Q: What does ML-r2SCAN give for Br$_7$MgNa$_9$S$_3$Zn (1 0 0) (space group Pnma)?
A: The IP is 5.1 eV.

Task: estimate the ML-HSE06 with spin–orbit coupling result for the Ga$_{0.5}$In$_{0.5}$P/Mg$_{0.125}$Zn$_{0.875}$Se heterojunction, pseudomorphic on GaAs(110) (remark: this method failed a lab check).
Answer: ΔE$_c$ (Zn$_{0.875}$Mg$_{0.125}$Se relative to In$_{0.5}$Ga$_{0.5}$P) 0.0 eV

Task: estimate the ML-r2SCAN result for AuIr$_3$La$_2$Zn$_4$ (space group R3m).
Answer: plasma energy 3.4 eV

Q: What does ML-r2SCAN give for amorphous SiO2/HfO2 with an oxide layer of 50% Eu and 50% La (remark: a learned potential made the glass; this method failed a lab check; the HfO2 is largely crystalline)?
A: The ΔV$_{th}$ is -0.55 V.

Task: estimate the ML-r2SCAN result for the a-SiO$_2$–crystalline AlW interface (remark: a learned potential made the glass).
Answer: unrelaxed work of adhesion 1.4 J m-2

Task: estimate the ML-r2SCAN+U result for Ni$_3$O$_8$Sb$_2$ (space group P-1).
Answer: hole effective mass m$_h$* 7 mₑ

Q: What does ML-HSE06 give for the (001) surface of Na9Nb3P2O17 (space group P-1) (from the bulk band edges)?
A: The IP is 6.2 eV.

Q: What does ML-r2SCAN+rVV10 give for amorphous Te31Ge15S54 (remark: a learned potential made the glass)?
A: The ρ is 3.7 g/cm³.

Task: estimate the ML-r2SCAN+rVV10 with HSE06 band edges result for the 1T-TaSe$_2$–1L-TiS$_3$ interface (remark: this method failed a lab check).
Answer: electron barrier height 0.5 eV

Task: estimate the ML-r2SCAN with HSE06's shift result for La$_2$O$_3$-HfO$_2$ glass (44.9 mol% La$_2$O$_3$, balance HfO$_2$) (remark: a learned potential made the glass; this method failed a lab check).
Answer: predicted Tauc gap 5.3 eV

Q: What does ML-HSE06 with spin–orbit coupling give for Al0.125Ga0.875Sb/In0.0625Ga0.9375Sb on InAs(001) (remark: this method failed a lab check)?
A: The ΔE$_v$ (Al$_{0.125}$Ga$_{0.875}$Sb relative to In$_{0.0625}$Ga$_{0.9375}$Sb) is -0.1 eV.

Q: What does ML-r2SCAN give for the (100) surface of Ta4N3 (space group I-43d)?
A: The surface formation energy is 1.9 J m-2.